Surrogate-model predictions

At the ML-estimated r2SCAN level, mobile interstitial Zr in charge state +2 in ZnO (wurtzite) shows a migration barrier of 1.14 eV.